{"formula": "tetragonal Mg4LaGe2", "sg": "P4_2/mnm", "xc": "ML-DFT-r2SCAN", "plasma frequency [eV]": 3.2}